compound, symmetry, theory, elastic constant (C13) [GPa]
YCo2Ga5, Immm, ML-r²SCAN, 72
Cu4Sn, I4/m, ML-r²SCAN, 114
LaSi, I41/amd, ML-r²SCAN, 40
MgNiMnF6, P-31c, ML-r2SCAN+U, 75
Y2Mn3ZnPd4, P-4m2, ML-r²SCAN, 91
Ba3Cu4Co4, C2/m, ML-r²SCAN, 29
PrOF, P4/nmm, ML-r²SCAN, 84
BIn4P5, Imm2, ML-r²SCAN, 52
MoNiN2, P63/mmc, ML-r²SCAN, 155
Mn6IrIn, P-6m2, ML-r²SCAN, 49
NiSnPAu, P4/mmm, ML-r²SCAN, 80
Cu2S2O5Br2, P-4, ML-r²SCAN, 11